Machine-learning estimates, not calculations

compound  symmetry  system  theory  result
wurtzite aluminium nitride  #186  Sn–vacancy complex (SnAl–VAl)  ML-estimated HSE06  complex binding energy (> 0 is attractive) for neutral pair from neutral constituents 3.72 eV
wurtzite gallium mononitride  #186  Li–Ni complex (Li(i)–Ni(i))  ML-predicted HSE06  complex binding energy (> 0 is attractive) for (Li(i)–Ni(i))^+3 from Li(i)^+1 + Ni(i)^+2 -0.87 eV